Estimated by a model fitted to DFT

{"compound": "anatase TiO2", "space_group": "I4_1/amd", "system": "tungsten diffusing interstitially, +2 charge state", "method": "surrogate r2SCAN meta-GGA", "migration barrier [eV]": 1.74}
{"compound": "C", "space_group": "Fd-3m", "system": "complex formed by silicon on a lattice site and the cobalt interstitial (Si_C–Co_i)", "method": "ML-estimated HSE06 hybrid DFT", "remark": "shallow levels aren't counted", "transition level above valence band (0/-1) [eV]": 4.42}
{"compound": "C54 TiSi2", "space_group": "Fddd", "system": "diffusion of silicon-site aluminum via silicon vacancies", "method": "ML-estimated r2SCAN meta-GGA", "migration barrier [eV]": 1.13}
{"compound": "wurtzite GaN", "system": "complex formed by substitutional lithium on the gallium site and the oxygen interstitial (Li_Ga–O_i)", "method": "surrogate HSE06 hybrid DFT", "binding energy (positive if they attract) (Fermi level at mid-gap) [eV]": 1.06}
{"compound": "orthorhombic YF3", "space_group": "Pnma", "system": "copper diffusing interstitially, +1 charge state", "method": "estimated HSE06 hybrid DFT", "migration barrier [eV]": 1.07}
{"compound": "diamond cubic Si", "space_group": "Fd-3m", "system": "Al on Si's site next to interstitial Be", "method": "ML-predicted HSE06 hybrid DFT", "binding energy (positive if they attract) (Fermi level at the valence band's top) [eV]": 1.27}
{"compound": "hexagonal La2O3", "space_group": "P-3m1", "system": "Mg on La's site next to Sr on La's site", "method": "surrogate HSE06 hybrid DFT", "binding energy (positive if they attract) (between neutral defects) [eV]": 0.77}
{"compound": "β-Ga2O3", "space_group": "C2/m", "system": "Be on Ga's site next to interstitial C", "method": "ML-predicted HSE06 hybrid DFT", "remark": "shallow levels aren't counted", "transition level below conduction band (+2/+1) [eV]": 3.5}